Surrogate-model predictions

Within surrogate r2SCAN+rVV10, Ta2AlC(0001) (P6_3/mmc)/NiAl(111) (Pm-3m) is found to have an ideal work of separation of 4.7 J m⁻².